Estimated by a model fitted to DFT

Crystal & Space group & System & Theory & Remark & Result \\
\hline
α-Al2O3 & - & Ga_Al-Re_Al pair & estimated HSE06 & shallow levels aren't counted & +2/+1 level, VBM-referenced 2.94 eV \\
zinc-blende GaAs & - & nearest-neighbor pair of Sn on the Ga site and Se in place of one As atom & ML-HSE06 & shallow levels aren't counted & (+2/0) level measured from the valence band maximum 1.03 eV \\
rock-salt MgO & - & nearest-neighbour configuration of a single Hf atom replacing Mg and Zn occupying one Mg site & estimated HSE06 & shallow levels aren't counted & +2/+1 thermodynamic level (from VBM) 5.14 eV \\
wurtzite AlN & P63mc & Te on N's site next to a vacancy of N & ML-predicted HSE06 & shallow levels aren't counted & -1/-2 level relative to the VBM 5.35 eV \\
silicon & - & Cu interstitial next to a Mn interstitial & surrogate HSE06 & shallow levels aren't counted & (+1/0) level measured from the valence band maximum 0.7 eV \\
3C-SiC & - & Al_Si substitution paired with a W_Si substitution & ML-predicted HSE06 & shallow levels aren't counted & ε(+1/0) − E_V 1.67 eV \\
C & Fd-3m & F at a site normally held by C in the first coordination shell of S occupying one C site & ML-HSE06 & shallow levels aren't counted & ε(+3/+2) − E_V 0.03 eV \\
monoclinic Ga2O3 & - & Ti atom occupying a Ga site paired with an extra, interstitial Ga atom & ML-HSE06 & shallow levels aren't counted & +4/+3 thermodynamic level (from VBM) 2.2 eV \\
orthorhombic Si2N2O & - & N on O's site next to interstitial Cu & ML-HSE06 & shallow levels aren't counted & energy of the 0/-2 transition above the valence band top 5.63 eV \\
monoclinic HfO2 & - & nearest-neighbor pair of a Co_i interstitial and substitutional Nb on the Hf sublattice & estimated HSE06 & shallow levels aren't counted & position of the -2/-3 level above the VBM 5.69 eV \\
rhombohedral LaAlO3 & R-3c & complex of N replacing an O atom and a Cr_i interstitial & ML-predicted HSE06 & shallow levels aren't counted & transition level above valence band (+4/+3) 0.76 eV \\
ceria (CeO2) & Fm-3m & complex of a single O vacancy and one Co atom in an interstitial position at nearest-neighbour separation & estimated HSE06 & shallow levels aren't counted & transition level above valence band (0/-1) 3.47 eV \\